Compound	Theory	Remark	Work of separation [J m-2]
Fm-3m PtIn2(111) on Fd-3m Mg2GeO4(110)	ML-r²SCAN+rVV10	this method failed a lab check	1.44
Ti5Se4(110) on a MgAl2C2(0001) substrate	ML-r²SCAN+rVV10	this method failed a lab check	0.81
F-43m InSb(110) on Fd-3m Si(100), fit 2	ML-r²SCAN+rVV10	this method failed a lab check	1.41
TaN(11-20) (P-62m) on a Cu6Sn5(100) substrate	ML-r²SCAN+rVV10	this method failed a lab check	1.46
cubic ZrO2(110) on a KNdTe2(10-14) substrate	ML-r²SCAN+rVV10	this method failed a lab check	0.86
GeSb2Te4(0001) on a La2SiO5(10-1) substrate	ML-r²SCAN+rVV10	this method failed a lab check	0.34
P42/mnm MgF2(110) on Pa-3 SrN2O6(110)	ML-r²SCAN+rVV10	this method failed a lab check	0.59
Ru(10-11) on a HfPdSn(100) substrate	ML-r²SCAN+rVV10	this method failed a lab check	3.77